ML-r2SCAN gives a neutral N vacancy in Hf5ZrN4 (Pmmm) (N-rich) a defect formation energy of 3.5 eV.
ML-r2SCAN predicts that a neutral Ni vacancy in Sc3NiIn2 (P-3m1) (Ni-rich) has a defect formation energy of 0.9 eV.
ML-r2SCAN predicts that the neutral N vacancy in hexagonal Cr2MnN3 (P6322) (under nitrogen-rich conditions) has a defect formation energy of 1.2 eV.
ML-r2SCAN+rVV10 predicts that the neutral Se vacancy in rhombohedral InSnSe (R3) (under selenium-rich conditions) has a defect formation energy of 2.5 eV.
ML-r2SCAN gives the neutral N vacancy in orthorhombic SmSb2N4 (Cmcm) (under nitrogen-rich conditions) a defect formation energy of -0.3 eV.
ML-r2SCAN predicts that the neutral Si vacancy in hexagonal Ni2Si (P63/mmc) (under silicon-rich conditions) has a defect formation energy of 1.8 eV.
ML-r2SCAN predicts that the neutral Ge vacancy in orthorhombic Cu4MgCaGe4 (Pmmm) (under germanium-rich conditions) has a defect formation energy of 0.7 eV.
ML-r2SCAN+rVV10 predicts that the neutral S vacancy in orthorhombic K4Te9S3 (Cmc21) (under sulfur-rich conditions) has a defect formation energy of 0.9 eV.
ML-r2SCAN gives a neutral Ni vacancy in Ni5PtIr2 (I4/mmm) (Ni-rich) a defect formation energy of 1.4 eV.
ML-r2SCAN gives the neutral Hg vacancy in orthorhombic HgRb2H4 (Pnma) (under mercury-rich conditions) a defect formation energy of 1.0 eV.
ML-r2SCAN gives the neutral Se vacancy in hexagonal GaVIrSe (P63mc) (under selenium-rich conditions) a defect formation energy of 2.6 eV.
ML-r2SCAN predicts that the neutral S vacancy in monoclinic PaLaSe2S2 (Cc) (under sulfur-rich conditions) has a defect formation energy of 3.3 eV.
ML-r2SCAN+rVV10 predicts that a neutral W vacancy in WMo2Te4Se2 (P-6m2) (W-rich) has a defect formation energy of 3.6 eV.
ML-r2SCAN predicts that the neutral Pt vacancy in cubic GaCaPt2 (Fm-3m) (under platinum-rich conditions) has a defect formation energy of 0.0 eV.
ML-r2SCAN predicts that the neutral La vacancy in tetragonal YLaSi (P4/nmm) (under lanthanum-rich conditions) has a defect formation energy of 2.0 eV.
ML-r2SCAN predicts that the neutral Ga vacancy in cubic Ga7Rh3 (Im-3m) (under gallium-rich conditions) has a defect formation energy of 1.6 eV.
ML-r2SCAN gives the neutral N vacancy in monoclinic Si6N5 (C2/m) (under nitrogen-rich conditions) a defect formation energy of 4.3 eV.
ML-r2SCAN gives a neutral N vacancy in KHf4N5 (R-3m) (N-rich) a defect formation energy of 3.9 eV.
ML-r2SCAN+U gives the neutral La vacancy in orthorhombic NiLaO3 (Pnma) (under lanthanum-rich conditions) a defect formation energy of 12.5 eV.
ML-r2SCAN gives the neutral Rb vacancy in tetragonal CdRbAs (P4/nmm) (under rubidium-rich conditions) a defect formation energy of 1.8 eV.
ML-r2SCAN predicts that a neutral H vacancy in Y2Si2H3 (C2/m) (H-rich) has a defect formation energy of 1.0 eV.
ML-r2SCAN gives the neutral O vacancy in orthorhombic HfRb4O4 (Cmce) (under oxygen-rich conditions) a defect formation energy of 5.8 eV.
ML-r2SCAN predicts that the neutral O vacancy in cubic SnCaO3 (Pm-3m) (under oxygen-rich conditions) has a defect formation energy of 4.0 eV.
ML-r2SCAN gives the neutral Se vacancy in tetragonal Be3MgSe4 (P-4m2) (under selenium-rich conditions) a defect formation energy of 4.4 eV.
ML-r2SCAN gives the neutral Cu vacancy in monoclinic Au2Cu3Pt2 (C2/m) (under copper-rich conditions) a defect formation energy of 0.8 eV.
ML-r2SCAN gives the neutral Zn vacancy in tetragonal MgZn4S5 (I-4m2) (under zinc-rich conditions) a defect formation energy of 4.7 eV.
ML-r2SCAN+U gives the neutral Na vacancy in monoclinic CrNaAs2O7 (C2) (under sodium-rich conditions) a defect formation energy of 5.0 eV.
ML-r2SCAN gives the neutral Cs vacancy in cubic CsYb (Pm-3m) (under cesium-rich conditions) a defect formation energy of 1.0 eV.
ML-r2SCAN predicts that a neutral Sn vacancy in Ni3Sn2S2 (R-3m) (Sn-rich) has a defect formation energy of 1.3 eV.
ML-r2SCAN+U gives the neutral O vacancy in orthorhombic RuAlNi2Mg2O8 (Cmm2) (under oxygen-rich conditions) a defect formation energy of 3.2 eV.
ML-r2SCAN gives the neutral N vacancy in orthorhombic HfCo2N2 (Immm) (under nitrogen-rich conditions) a defect formation energy of 1.6 eV.
ML-r2SCAN+U predicts that the neutral Fe vacancy in monoclinic WFeCaNaO6 (P21) (under iron-rich conditions) has a defect formation energy of 7.4 eV.